We used a machine-learned model to estimate what the named method would give for every value below; these are not calculations or measurements. Some random noise has been added.

Based on estimated r2SCAN, the segregation energy per atom (most stable interface position minus a position inside the semiconductor) for substitutional Sb on the Si site where Fe3Si meets SiGe(110) (remark: an idealized interface) is estimated at -1.6 eV.
If estimated r2SCAN is used for one B atom in an interstitial position at the interface of Si(111) with an overlayer of TaN (remark: an idealized interface), the resulting dopant segregation energy is about -3.1 eV.
As for the Ca (fcc)/SiGe(001) heterointerface hosting N at an interstitial site (remark: an idealized interface), the best-site segregation energy with estimated r2SCAN comes out at about -3.5 eV.
When an interface between NiGe and Si(001) containing the Zr interstitial (remark: an idealized interface) is treated with estimated r2SCAN, the segregation energy is -2.4 eV.
If estimated r2SCAN is used for the Sb/Ge(001) heterointerface hosting an extra Pt atom between lattice sites (remark: an idealized interface), the resulting bulk-to-interface transfer energy (dopant energy at the best interface site minus that in the semiconductor) is about -1.8 eV.
Q: What is the estimated r2SCAN segregation energy (final minus initial energy as the dopant leaves the semiconductor interior for the best interface site) for the P-on-Si substitution at the buried interface of TiGa3-covered Si(001) (remark: an idealized interface)? A: -0.38 eV.
For the O_i defect at the plane of contact between VSi2 and Ge(110) (remark: an idealized interface), estimated r2SCAN gives the solute segregation energy (energy with the dopant at its preferred interface site less that with it in the semiconductor) as about -1.3 eV.
Going by estimated r2SCAN, the segregation energy per dopant atom for Te substituting for Si at the Si(001) face beneath a layer of amorphous Nb2O5 (remark: an idealized interface; a learned potential made the glass) should be about -0.75 eV.
[estimated r2SCAN] The segregation energy (best interface site versus semiconductor bulk, negative values favour pile-up) for substitutional Ge located at the Si(111)/LaH2 boundary (remark: an idealized interface) is -0.3 eV.
